Estimates, from a fitted model

Columns: ML-estimated direct gap [eV]; ML-estimated Debye temperature [kelvin]; ML-estimated band gap E_g [electronvolts]
Ce6YBr9N4 is 2.40 206 2.75
KNdO2 is 5.50 370 5.07
ScAu3Se4 is 0.92 153 0.73
Cu2Al0.15Ga0.85BS4 is 3.12 402 3.19
Zr0.84Ge0.16O2 is 5.76 545 5.40
K3Sr3Dy3In2Se12 is 2.79 201 2.39
Sr3Ge0.46Si0.54Br2 is 1.21 216 1.12
Al2NiS4 is 1.82 346 1.55
Si0.06Ge0.9Bi0.032Sn0.008 is 0.62 321 0.50
PtNF is 1.90 240 1.58
Cd0.8Cu0.2O is 1.77 327 1.96
Ge0.27Sn0.73S is 1.35 229 1.28
ZnErAgSe3 is 2.23 208 1.89
Tb0.04Bi0.96SI is 1.59 139 1.50
SrMg2As2 (P-3m1) is 2.28 345 1.68
GaNdS3 is 2.84 303 2.34
ZnMoS4 is 2.36 242 2.06
Al4C2.97N0.03 is 3.12 809 2.29
TbMnCo2BrO5 is 2.39 313 1.91
TaIrPb is 2.01 238 1.50
RbNd2Se4Cu is 1.68 214 1.59
Ca5Cl2O4 is 6.80 462 6.46
Tl2HgS4 (Fd-3m, cubic) is 1.53 146 1.47
HgBi6O10 is 3.03 218 2.65
KClTe4 is 1.44 140 1.29
ordered Ba0.5Sr0.5Ga2O4 (Imm2, orthorhombic) is 5.18 382 4.74
CrO2Rb is 3.46 461 2.82
K2Eu2Cd3SbF11 is 3.01 248 2.73
GdCu4B3O10 is 2.59 447 2.48
CuAlSnS4 is 1.62 323 1.46
Lu2HgSb2S7 is 2.05 207 1.75
GeS0.27Se0.73 is 1.30 230 1.28